Ce4 La2 O11 in No. 12, V(O)×, O-rich; ML-r²SCAN; formation energy E_f 3.92 eV
In2BV3O12 in P63/m, neutral V vacancy, V-rich; ML-r2SCAN+U; formation energy E_f 12.25 eV
C₁₂H₁₉NO₇ in No. 2, V(C)×, C-rich; ML-r2SCAN+rVV10; formation energy E_f 0.25 eV
Ca3 N1 Tl1 in No. 221, V(N)×, N-rich; ML-r²SCAN; formation energy E_f 2.02 eV